Q: What does ML-r2SCAN+rVV10 give for Ta₂Co₂ScSb (P4̄m2, #115) (temperature: 300)?
A: The average LTC at room temperature excluding isotope scattering, from r2SCAN Boltzmann transport calculations is 19 W m⁻¹ K⁻¹.

Q: What does ML-DFT-r2SCAN give for AlSi₆ (Amm2, #38)?
A: The predicted bandgap energy is 0.0 eV.

Q: What does ML-DFT-PBEsol give for Zr₃ScC₄(011̄8) surface (R3̄m, #166)?
A: The surface formation energy is 1.8 J m⁻².

Q: What does ML-DFT-r2SCAN give for the (11-1) surface of Sr3LaWN5 (Cm)?
A: The IP is 2.4 eV.

Task: estimate the ML-r2SCAN, from the Fermi surface result for Ti₅Pd₃ (P6₃/mcm, #193).
Answer: mean plasma energy ħω_p 2.2 eV

Q: What does ML-r2SCAN and r2SCAN+rVV10 give for Mn₂VS₃ (Ima2, #46)?
A: The εs is 11.

Q: What does ML-DFT-r2SCAN give for Nd₂Co₂GeC (C2/c, #15)?
A: The bulk modulus B0 is 101 GPa.

Q: What does ML-DFT-r2SCAN give for a (100) slab of Hf₂(AsO₄)₂(SO₄) (Cc, #9) (from the bulk band edges)?
A: The IP is 8.9 eV.

Q: What does ML-DFT-r2SCAN give for an Y₅Sn₃ contact on InP(001)?
A: The interfacial energy γ is -1.1 J m⁻².

Task: estimate the ML-r2SCAN+rVV10 result for amorphous Hf₀.₃₂La₀.₃Sr₀.₂₄Nb₀.₁₄O₁.₆₈ (remark: a learned potential made the glass).
Answer: Young's modulus (Y) 85 GPa

Q: What does ML-DFT-r2SCAN give for Cr20Fe2Mo3Ir5 (P3m1)?
A: The electron-phonon resistivity at 300 K is 98 uOhm cm.

Q: What does ML-r2SCAN+rVV10 give for BaSbO₂I (C2/m, #12)?
A: The bulk modulus B0 is 35 GPa.

Q: What does ML-DFT-r2SCAN give for Ti-doped Pt at 600 K?
A: The ΔG_seg at grain boundaries is 0.0 eV.

Q: What does ML-r2SCAN with HSE06 band edges give for substitutional vanadium on the Zr site in SrZr(PO₄)₂ (P1̄, #2) (remark: further charges may be stable)?
A: The (+/0) CTL above the VBM is 1.6 eV.

Task: estimate the ML-DFT-r2SCAN result for Ta in Rh at 800 K.
Answer: ΔG_seg at grain boundaries -0.2 eV

Task: estimate the ML-r2SCAN with HSE06's shift result for amorphous Ge27Te27Se46 (remark: a learned potential made the glass; this method failed a lab check).
Answer: predicted Tauc band gap 1.1 eV

Task: estimate the ML-DFT-HSE06 result for substitutional Sn on the In site (Sn_In) in ordered In₁.₅Al₀.₅O₃ (R3̄, #148) (remark: further charges may be stable).
Answer: (+/0) CTL above the VBM 3.3 eV

Task: estimate the ML-DFT-r2SCAN result for Al₂In₁₆Ga₁₈Ni₅ (I4/mmm, #139).
Answer: predicted bandgap energy 0.0 eV

Task: estimate the ML model of a learned potential result for amorphous Ta54Sr28Si18 oxide.
Answer: mass per unit volume 5.8 g cm⁻³

Q: What does ML-DFT-r2SCAN give for amorphous Fe₀.₄₉B₀.₃Ti₀.₂₁ (remark: a learned potential made the glass; the modulus is about 15% above a fully relaxed glass's)?
A: The Young's modulus (Y) is 186 GPa.

Task: estimate the ML-DFT-PBEsol result for ScTaO4 (I41/a).
Answer: bulk modulus B0 184 GPa

Q: What does ML-r2SCAN with HSE06 band edges give for a ScIn₃ contact on c-BN(001) (remark: this method failed a lab check)?
A: The n-SBH is 3.0 eV.

Q: What does ML-r2SCAN+rVV10 with HSE06 band edges give for Cmcm TaB(010) on F4̄3m NbFeSb(100) (remark: this method failed a lab check)?
A: The n-SBH is 0.5 eV.

Task: estimate the ML-r2SCAN with HSE06's shift result for amorphous S₀.₅₄Po₀.₃₅As₀.₁₁ (remark: a learned potential made the glass; this method failed a lab check).
Answer: predicted Tauc band gap 1.1 eV